Surrogate-model predictions

We ran ML-estimated r²SCAN+rVV10 on a film of Pt2Ge(10-10) (P-62m) on Zr3Al3C5(0001) (P6_3/mmc) and found that its work of separation (WoS) is 3.39 J/m^2. We ran ML-estimated r²SCAN+rVV10 on Cmcm Pd3S(001) on F-43m CdTe(110) (remark: this method failed a lab check: work of separation) and found that its work of separation (WoS) is 1.42 J/m^2. When Pnma Nb2C(100) on P4/mmm MnPt(101) is calculated with ML-estimated r²SCAN+rVV10, the work of separation (WoS) is 3.13 J/m^2. We ran ML-estimated r²SCAN+rVV10 on Fm-3m Cu(100) on I-42d CaGeN2(100) (remark: this method failed a lab check: work of separation) and found that its work of separation (WoS) is 2.23 J/m^2. We ran ML-estimated r²SCAN+rVV10 on a film of BiTi8O7(010) (Cmmm) on Ca2Si(001) (Pnma) (remark: this method failed a lab check: work of separation) and found that its work of separation (WoS) is 1.57 J/m^2. We ran ML-estimated r²SCAN+rVV10 on a film of LaNi2(111) (Fd-3m) on CuTe(001) (Pmmn) and found that its work of separation (WoS) is 1.54 J/m^2. When Re(0001) on SiC(11−20) (4H structure) is calculated with ML-estimated r²SCAN+rVV10 (remark: this method failed its lab check), the interfacial cleavage energy is 4.03 J/m^2. When a film of NiB(110) (Cmcm) on Er2O2Se(01-11) (P-3m1) is calculated with ML-estimated r²SCAN+rVV10 (remark: this method failed a lab check: work of separation), the work of separation (WoS) is 1.29 J/m^2. When a film of WC(11-20) (P-6m2) on V2MoO8(010) (Cmm2) is calculated with ML-estimated r²SCAN+rVV10 (remark: this method failed a lab check: work of separation), the work of separation (WoS) is 2.72 J/m^2. We ran ML-estimated r²SCAN+rVV10 on Fd-3m LuRh2(110) on Fm-3m Ag(111) and found that its work of separation (WoS) is 2.67 J/m^2. When a film of MoO2(001) (P4_2/mnm) on BP(110) (F-43m) is calculated with ML-estimated r²SCAN+rVV10 (remark: this method failed a lab check: work of separation), the work of separation (WoS) is 1.2 J/m^2. When Sr-terminated SrZrO3(010) with a Cd(0001) overlayer is calculated with ML-estimated r²SCAN+rVV10 (remark: this method failed a lab check: a work of adhesion's change between two substrates), the interfacial cleavage energy is 0.71 J/m^2. We ran ML-estimated r²SCAN+rVV10 on a film of SrNbO3(100) (Pnma) on Cu(110) (Fm-3m) and found that its work of separation (WoS) is 1.85 J/m^2. When a film of Ca2SiO4(010) (Pnma) on HfS3(001) (P2_1/m) is calculated with ML-estimated r²SCAN+rVV10, the work of separation (WoS) is 0.35 J/m^2. When ZnWO4(010) with an Ag(001) overlayer is calculated with ML-estimated r²SCAN+rVV10 (remark: this method failed a lab check: a work of adhesion's change between two substrates), the interfacial cleavage energy is 0.69 J/m^2. When a film of Co(111) (Fm-3m) on Hf2S(0001) (P6_3/mmc) is calculated with ML-estimated r²SCAN+rVV10, the work of separation (WoS) is 4.5 J/m^2. When a film of PtTe(0001) (R-3m) on RbYS2(0001) (R-3m) is calculated with ML-estimated r²SCAN+rVV10 (remark: this method failed a lab check: work of separation), the work of separation (WoS) is 0.36 J/m^2. We ran ML-estimated r²SCAN+rVV10 on a film of Mn2Au(001) (I4/mmm) on ThP(100) (Fm-3m) and found that its work of separation (WoS) is 2.15 J/m^2. When a film of Cu(100) (Fm-3m) on HgIn(10-14) (R-3m) is calculated with ML-estimated r²SCAN+rVV10, the work of separation (WoS) is 2.13 J/m^2. When a film of Co2MnSi(110) (Fm-3m) on Nb6C5(021) (C2/m) is calculated with ML-estimated r²SCAN+rVV10, the work of separation (WoS) is 3.15 J/m^2. When a film of BaS3(001) (P-42_1m) on HfGeO4(001) (I4_1/a) is calculated with ML-estimated r²SCAN+rVV10, the work of separation (WoS) is 0.59 J/m^2. We ran ML-estimated r²SCAN+rVV10 on corundum-structured Al2O3(01−12) with a RuAl(110) overlayer (remark: this method failed a lab check: a work of adhesion's change between two substrates) and found that its interfacial cleavage energy is 1.5 J/m^2. We ran ML-estimated r²SCAN+rVV10 on a film of Ca(110) (Fm-3m) on Rb2PtCl6(110) (Fm-3m) (remark: this method failed a lab check: work of separation) and found that its work of separation (WoS) is 3.31 J/m^2. We ran ML-estimated r²SCAN+rVV10 on a film of LiTl(100) (Pm-3m) on BaGeO3(001) (P2_12_12_1) (remark: this method failed a lab check: work of separation) and found that its work of separation (WoS) is 0.87 J/m^2. We ran ML-estimated r²SCAN+rVV10 on a film of PdTe(0001) (P6_3/mmc) on CaCrO4(101) (I4_1/amd) (remark: this method failed a lab check: work of separation) and found that its work of separation (WoS) is 0.57 J/m^2. When a film of Mo3Si(111) (Pm-3n) on AlGaN2(110) (Pmc2_1) [wurtzite (10-10)] is calculated with ML-estimated r²SCAN+rVV10 (remark: this method failed a lab check: work of separation), the work of separation (WoS) is 2.57 J/m^2. When a film of Pd(100) (Fm-3m) on VFeSb(100) (F-43m) is calculated with ML-estimated r²SCAN+rVV10 (remark: this method failed a lab check: work of separation), the work of separation (WoS) is 3.57 J/m^2. We ran ML-estimated r²SCAN+rVV10 on a film of PbTiO3(110) (Pm-3m) on Bi2GeTe4(0001) (R-3m) and found that its work of separation (WoS) is 0.2 J/m^2. When a film of Mg2Sn(110) (Fm-3m) on ZnSe(110) (F-43m) is calculated with ML-estimated r²SCAN+rVV10, the work of separation (WoS) is 0.5 J/m^2. When a film of Y2BiO2(103) (I4/mmm) on Nb2B3(010) (Cmcm) is calculated with ML-estimated r²SCAN+rVV10, the work of separation (WoS) is 2.38 J/m^2. When a film of HoTe(100) (Fm-3m) on Ti3AlC(111) (Pm-3m) is calculated with ML-estimated r²SCAN+rVV10, the work of separation (WoS) is 1.99 J/m^2. When Cmcm YSi(010) on P-3m1 MgAl2C2(0001) is calculated with ML-estimated r²SCAN+rVV10 (remark: this method failed a lab check: work of separation), the work of separation (WoS) is 1.43 J/m^2.